Estimates from a network trained on simulations for real and hypothetical materials.

Q: What does ML-r2SCAN meta-GGA give for TaRuRhZn (110) (space group #216)?
A: The work function is 4.7 eV.